The (01-11) surface of MnCo2Pt8 [P-3m1] was studied in ML-DFT-r2SCAN, where its work function φ equals 5.1 eV.